Machine-learning estimates, not calculations

Formula & Symmetry & System & Functional & Result \\
\hline
zinc-blende InP & - & single O atom replacing P in the first coordination shell of As substituting for In & ML-HSE06 & complex binding energy, As_In(0) + O_P(0) → As_In–O_P(0) 1.18 eV \\
c-BN & - & O_N-Li_i complex & ML-estimated HSE06 & binding energy (positive if they attract) (O_N(0) + Li_i(+1) → O_N–Li_i(+1)) 0.66 eV \\
rutile (TiO2) & - & substitutional Ge on the Ti site paired with interstitial F at nearest-neighbour distance & ML-predicted HSE06 & binding energy (attraction positive) for Ge_Ti(0) + F_i(-1) → Ge_Ti–F_i(-1) -0.07 eV \\
HfO2 & Pca21 & Be atom occupying a Hf site next to a C atom occupying an O site & surrogate HSE06 & equilibrium binding energy at the host's own trapped hole's level 2.11 eV \\
rock-salt MgO & - & Se_O substitution beside Be replacing a Mg atom & ML-estimated HSE06 & binding energy at E_F = the conduction band's bottom 1.1 eV \\
rhombohedral perovskite LaAlO3 & - & complex of a C_O substitution and Mg on the Al site & ML-estimated HSE06 & neutral binding energy 2.69 eV \\
HfSiO4 & I41/amd & complex of one N atom in place of a host O atom and one Ag atom in place of a host Hf atom at nearest-neighbour separation & surrogate HSE06 & binding energy (positive if they attract) (between neutral defects) 3.45 eV \\
bixbyite Y2O3 & - & F_O substitutional defect with one Cu atom in place of a host Y atom as its nearest neighbour & ML-predicted HSE06 & equilibrium binding energy at the conduction band's bottom 0.39 eV \\
diamond cubic Si & Fd-3m & nitrogen atom occupying a silicon site next to an extra, interstitial chromium atom & ML-predicted HSE06 & defect-pair binding energy for N_Si(-1) + Cr_i(+1) → N_Si–Cr_i(0) 1.89 eV \\
bixbyite In2O3 & - & sulfur on the oxygen site next to titanium at an indium site & ML-estimated HSE06 & complex binding energy, S_O(+2) + Ti_In(+1) → S_O–Ti_In(+3) -0.32 eV \\
α-Al2O3 & R-3c & Cd on Al's site next to Cl on O's site & ML-estimated HSE06 & binding energy for all-neutral constituents 7.94 eV \\
HfZrO4 & Pc & N_O-O_Hf pair, an ordered alloy & ML-predicted HSE06 & binding energy (positive if they attract) (N_O(-1) + O_Hf(0) → N_O–O_Hf(-1)) 1.31 eV \\
β-Si3N4 & - & nearest-neighbour pair of a vacancy left by a missing Si atom and interstitial Fe & ML-predicted HSE06 & binding energy (attraction positive) for v_Si(-4) + Fe_i(0) → v_Si–Fe_i(-4) 2.04 eV \\
C & Fd-3m & complex of arsenic replacing a carbon atom and interstitial copper & estimated HSE06 & Fermi-level-dependent binding energy at the valence band's top -1.3 eV \\
α-quartz SiO2 & P3221 & 1NN complex of the Cd_Si substitutional defect with one Sr atom in place of a host Si atom & ML-HSE06 & defect-pair binding energy for Cd_Si(-1) + Sr_Si(0) → Cd_Si–Sr_Si(-1) 1.95 eV \\
zinc-blende GaSb & - & B_Ga-Zr_Ga pair & ML-HSE06 & complex binding energy, B_Ga(0) + Zr_Ga(+1) → B_Ga–Zr_Ga(+1) 0.05 eV \\
germanium & - & Te_Ge-Co_i pair & ML-predicted HSE06 & binding energy (positive if they attract) (Te_Ge(+2) + Co_i(+1) → Te_Ge–Co_i(+3)) -0.67 eV \\
beta-Ga2O3 & C2/m & nearest-neighbor pair of P at an O site and Ge at a Ga site & surrogate HSE06 & binding energy in the neutral charge state 2.39 eV \\
zinc-blende SiGe & - & Mg_Ge-Sb_Si pair, an ordered alloy & estimated HSE06 & stabilization energy of the pair in Mg_Ge(-2) + Sb_Si(+1) → Mg_Ge–Sb_Si(-1) 1.07 eV \\
wurtzite GaN & - & C_Ga-F_N pair & ML-estimated HSE06 & energy lowering upon pairing, C_Ga(+1) + F_N(0) + e⁻ → C_Ga–F_N(0) 2.12 eV \\
quartz-type GeO2 & - & nearest-neighbour pair of a vacancy left by a missing Ge atom and a single Be atom replacing Ge & ML-HSE06 & binding energy for all-neutral constituents 2.11 eV \\
3C-GaP & - & extra C atom between lattice sites immediately neighbouring Te substituting for P & surrogate HSE06 & binding energy (positive if they attract) (Fermi level at mid-gap) 0.28 eV \\
3C-SiC & - & one Al atom in place of a host Si atom with Te on the C sublattice as its nearest neighbour & ML-estimated HSE06 & complex binding energy, Al_Si(-1) + Te_C(+2) → Al_Si–Te_C(+1) 1.31 eV \\
rutile SnO2 & - & As_O substitution paired with Ti substituting for Sn & ML-estimated HSE06 & binding energy of the pair in charge state +5 1.12 eV \\
monoclinic ZrO2 & - & S_O-Si_Zr complex & estimated HSE06 & fixed-charge binding energy for S_O(+4) + Si_Zr(0) → S_O–Si_Zr(+4) 2.72 eV \\
litharge-type SnO & - & single Li interstitial directly beside the In_Sn substitutional defect & surrogate HSE06 & binding energy (positive if they attract) (In_Sn(-1) + Li_i(+1) → In_Sn–Li_i(0)) 0.3 eV \\
molybdenite (MoS2) & P63/mmc & Ge on Mo's site next to interstitial Be & ML-HSE06 & binding energy (positive if they attract) (between neutral defects) 3.36 eV \\
hexagonal La2O3 & P-3m1 & nearest-neighbor pair of interstitial Cu and a vacant La site & ML-estimated HSE06 & binding energy of the complex formed via v_La(-1) + Cu_i(+2) → v_La–Cu_i(+1) 1.86 eV \\
wurtzite AlN & - & Ga substituting for N and substitutional Li on the Al site side by side & ML-predicted HSE06 & binding energy for Ga_N(+1) + Li_Al(-2) → Ga_N–Li_Al(-1) 2.38 eV \\
antiferrodistortive SrTiO3 & - & Mg on Sr's site next to Sc on Sr's site & surrogate HSE06 & charge-neutral pair binding energy -0.08 eV \\
bulk 2H-WS2 & - & Se_S substitution next to the W vacancy & estimated HSE06 & neutral binding energy 0.19 eV \\
zinc-blende CdTe & F-43m & vacancy on the Te site next to a K_i interstitial & surrogate HSE06 & binding energy for v_Te(0) + K_i(+1) → v_Te–K_i(+1) 0.4 eV \\